Approximate values: calculated results with some random noise added.

Approximate HSE06 metastable transition level ε(2+/1+) measured from the VBM for the oxygen self-interstitial paired with the oxygen self-interstitial in beta-Ga2O3: about 1.49 eV.
Approximate HSE06 metastable transition level ε(0/1-) measured from the VBM for a calcium atom occupying a gallium lattice site paired with a fluorine atom occupying a nitrogen lattice site in wurtzite GaN: 3.21 eV.
At the approximate r2SCAN level, the metastable transition level ε(3+/2+) measured from the VBM for a carbon atom occupying an oxygen lattice site paired with a missing oxygen atom in baddeleyite-type HfO2 is 1.97 eV.
Next is Mg on Hf's site next to Ta on Hf's site in HfO2 (Pca21), where approximate HSE06 puts the metastable transition level ε(0/1-) measured from the VBM at about 1.08 eV.
For reference, the approximate r2SCAN metastable transition level ε(4+/3+) measured from the VBM for a nitrogen atom occupying an oxygen lattice site paired with a hydrogen interstitial defect in anatase (TiO2) is about 1.04 eV.
The approximate HSE06 metastable transition level ε(4+/3+) measured from the VBM for S on O's site next to Ti on Hf's site in monoclinic HfO2 (P21/c) is 2.7 eV.
Estimated metastable transition level ε(2-/3-) measured from the VBM for Al on C's site next to Si on C's site in C (Fd-3m) (approximate r2SCAN): about 4.51 eV.
Approximate HSE06 | a germanium atom occupying an aluminum lattice site paired with a sulfur atom occupying a nitrogen lattice site in wurtzite AlN (P6_3mc) | metastable transition level ε(2+/1+) measured from the VBM | about 4.25 eV
For the metastable transition level ε(3-/4-) measured from the VBM for a silicon atom occupying a hafnium lattice site paired with the oxygen self-interstitial in monoclinic HfO2 (remark: some electrons of Si_Hf–O_i(-4) may be the host's own; Si_Hf–O_i(-4) may not be converged), the approximate HSE06 value is about 5.10 eV.
Density functional theory with approximate HSE06 puts the metastable transition level ε(1+/0) measured from the VBM for a tin atom occupying a hafnium lattice site paired with a lithium interstitial defect in monoclinic HfO2 (P2_1/c) at about 5.31 eV.
With exchange and correlation described by approximate HSE06, the metastable transition level ε(4-/5-) measured from the VBM for a carbon atom occupying an aluminum lattice site paired with a calcium atom occupying an aluminum lattice site in alpha-Al2O3 (remark: C_Al–Ca_Al(-4) has rearranged away from the named sites; the host may rearrange around C_Al–Ca_Al(-4); C_Al–Ca_Al(-4) may not be converged) is 7.52 eV.
Our approximate HSE06 estimate of the metastable transition level ε(2+/1+) measured from the VBM for a magnesium atom occupying a silicon lattice site paired with a silicon-on-nitrogen antisite in beta-Si3N4 is 1.69 eV.
Property: metastable transition level ε(1-/2-) measured from the VBM; system: C on O's site next to Ca on Hf's site in monoclinic HfO2 (P21/c); approximate HSE06 value: 4.0 eV.
We report the approximate r2SCAN metastable transition level ε(2+/1+) measured from the VBM for a carbon atom occupying an oxygen lattice site paired with the gallium self-interstitial in beta-Ga2O3 as about 0.6 eV.
